Compound  Symmetry  System  Theory  Remark  Result
amorphous N57W28Fe15  -  -  ML-r²SCAN  a learned potential made the glass; the modulus is about 15% above a fully relaxed glass's  Young's modulus (Y) 146 GPa
a-As<sub>27</sub>Sb<sub>24</sub>Se<sub>30</sub>Te<sub>19</sub>  -  -  ML-r²SCAN+D3  a learned potential made the glass  formation energy per atom (ΔE<sub>f</sub>) -0.02 eV per atom
Tc dissolved in Cu at 850 K  -  -  ML-r²SCAN  -  GB segregation free energy -0.29 eV
(001)-oriented As1 Mo1 Si1 surface  Pnma  -  an ML model of the study of adsorption in HSE06+D4 (starting from r²SCAN's structures)  -  energy change on oxygen adsorption using the HSE06 hybrid functional with Grimme's D4 dispersion -0.15 eV
4H-SiC/a-Hf<sub>0.6</sub>Y<sub>0.4</sub>O<sub>1.8</sub> interface  -  -  ML-r²SCAN with hybrid band edges  a learned potential made the glass; this method failed a lab check  CBO (Hf<sub>0.6</sub>Y<sub>0.4</sub>O<sub>1.8</sub> relative to 4H-SiC) 0.59 eV
TaN (100) (Fm-3m)/Cr<sub>2</sub>O<sub>3</sub> (10-11) (R-3c)  -  -  ML-r²SCAN+rVV10 with HSE06 band edges  this method failed a lab check  E<sub>c</sub> − E<sub>F</sub> at the interface 1.74 eV
P63/mmc Nd(0001) on R-3 CaSnO3(0001)  -  -  ML-r²SCAN+rVV10 with HSE06 band edges  this method failed a lab check; 4f levels left out  E<sub>c</sub> − E<sub>F</sub> at the interface -0.15 eV
(100)-oriented Ga4 S4 Si1 surface  Pa-3  -  ML-r²SCAN  -  ionization potential 5.97 eV
InGaAs<sub>2</sub>/a-Zr<sub>0.8</sub>La<sub>0.2</sub>O<sub>1.9</sub> interface  -  -  ML-r²SCAN with hybrid band edges  a learned potential made the glass; this method failed a lab check  CBO (Zr<sub>0.8</sub>La<sub>0.2</sub>O<sub>1.9</sub> relative to InGaAs<sub>2</sub>) 2.48 eV
B7H9BrPN  C2/c  -  ML-r²SCAN+rVV10  -  hole eff. mass 6.9 m_0
Al<sub>2</sub>O<sub>3</sub> (0001) (R-3c)/Lu<sub>2</sub>O<sub>3</sub> (110) (Ia-3) junction  -  -  ML-r²SCAN+rVV10  this method failed a lab check  ideal work of separation 2.86 J m-2
ML ZrS<sub>3</sub> contacted by ZrSiTe  -  -  ML-r²SCAN+rVV10  -  unrelaxed W<sub>sep</sub> 0.28 J m-2
(010)-oriented As1 B1 Nb3 surface  Cmcm  -  ML-r²SCAN+rVV10  -  WF 4.44 eV
Lu1 O4 Ta1  I4<sub>1</sub>/a  tungsten on the tantalum site (W<sub>Ta</sub>)  ML-HSE06  further charges may be stable  acceptor ionization energy (0/1-) 4.63 eV
TaPt<sub>3</sub>/CdS (000-1)  -  -  ML-r²SCAN with HSE06 band edges  this method failed a lab check  E<sub>c</sub> − E<sub>F</sub> at the interface 0.55 eV
Al1 La3 Ni1 S7  C2/c  -  ML-r²SCAN  -  conduction-band effective mass 8.0 m_0